Estimates, from a fitted model

For each compound: ML-estimated lattice constant c [nm]; ML-estimated elastic modulus E [gigapascals]; ML-estimated hardness [gigapascals]
tetragonal Pb0.5Sr0.5Hf0.99Mn0.01O3 (#99) | 0.901 206 7.8
hexagonal Ca3Nd3B5O15 (#186) | 0.735 134 7.4
rhombohedral Cl4Rb6S (#167) | 1.413 20.9 0.418
Ba3HgNb2S9 (P-3m1) | 1.098 63 2.48
tetragonal ErTi2Al3.5Sn0.5 (#139) | 0.732 173 5.5
rhombohedral K1.35Na0.65MgC2O6 (#166) | 2.003 76 3.03
CaNiS2 (P4/nmm) | 0.758 81 2.57
hexagonal Ti0.7V0.3S (#194) | 0.664 200 5.1
tetragonal YFe1.55Mn0.45Si2 (#139) | 1.043 180 7.5
hexagonal CeTiSi (#186) | 0.736 97 5.4
tetragonal Be2GeS4 (#82) | 0.906 96 4.92
tetragonal LaMgSbO (#129) | 0.963 90 4.74
hexagonal Gd3In0.01Ga0.99NiS7 (#173) | 0.552 85 4.50
hexagonal NH4As4O6Cl (#191) | 0.819 36.4 1.67
tetragonal CaHf0.49Ti0.51Fe0.009O3 (#99) | 0.821 236 9.3
hexagonal Nb7Zr3 (#194) | 1.295 67 3.01
tetragonal KSn2Cl5 (#140) | 1.455 22.6 0.445
hexagonal Cu3La (#194) | 0.836 69 3.08
GeSbTe3 (R-3) | 2.318 38.6 1.11
tetragonal Ag2BaV4O12 (#125) | 0.688 52 3.91
hexagonal Pr3MoCl3O6 (#176) | 0.554 111 4.14
tetragonal As2Pd2Gd (#139) | 0.993 105 2.72
PCoO3 (P4mm) | 0.769 106 6.9
tetragonal LuZrBi (#139) | 1.468 90 2.98